{"compound": "BaCdS2", "space_group": "R3", "system": "carriers: electrons", "method": "ML-HSE06 with spin-orbit coupling where it matters", "m_e* [mₑ]": 0.32}